HfTe₄ (010) (Ibam, No. 72)
functional: an ML model of the study of adsorption in HSE06+D4 (starting from r2SCAN's structures)
adsorption energy of H by HSE06+D4: 0.84 eV

BL TiSe₂
functional: ML-r2SCAN+rVV10
remark: this method failed a lab check
work of separation: 0.329 J/m²

AlAu₂Mg₂ (Cmc2₁, No. 36)
functional: ML-r2SCAN
plasma frequency: 5.64 eV

P₂O₅ (phosphorus pentoxide) (Pmmn, No. 59)
functional: ML-HSE06
static dielectric constant: 5.88

SnCoNb half-Heusler
functional: ML-r2SCAN
mean lattice thermal conductivity with one isotope of each element at 300 K by the Boltzmann equation in r2SCAN: 24.2 W/(m K)

Hf₂Zn₂As₃Au₆ (R3̄m, No. 166)
functional: ML-rev-vdW-DF2
formation energy: -0.28 eV/atom

NaY2CuSe4 (Cmcm), (010) surface
functional: ML-r2SCAN
surface energy: 0.43 J/m2

1L-MoSe₂/TiSe₂
functional: ML-r2SCAN+rVV10 with HSE06 band edges
remark: this method failed a lab check
electron barrier: 1.54 eV